MoON [Pc]; ML-r2SCAN; shear modulus G: 142 GPa
Y7TaTcAsP6 [P2/m]; ML-r2SCAN; shear modulus G: 64 GPa
rhombohedral La11In9Fe3Pd2Au4 [R-3m]; ML-r2SCAN; shear modulus G: 27 GPa
tetragonal SrMg4Ag3Ge4 [I4_1/acd]; ML-r2SCAN; shear modulus G: 36 GPa
tetragonal Cs2Cd3S4 [P4_2/mcm]; ML-r2SCAN+rVV10; shear modulus G: 14 GPa
monoclinic BaSr6Ca3Al2In4 [C2/m]; ML-r2SCAN; shear modulus G: 15 GPa
tetragonal Ti2Fe2RhPtAl2 [P-4m2]; ML-r2SCAN; shear modulus G: 103 GPa
orthorhombic KLaF4 [Pnma]; ML-r2SCAN; shear modulus G: 29 GPa
Ti3Ta2Al3 [Immm]; ML-r2SCAN; shear modulus G: 59 GPa
cubic GdHf3Ru9Au3 [Pm-3m]; ML-r2SCAN; shear modulus G: 90 GPa
tetragonal Sr2ZnPt3P4 [P-4m2]; ML-r2SCAN; shear modulus G: 44 GPa
LaAlGaTe3 [C2]; ML-r2SCAN+rVV10; shear modulus G: 17 GPa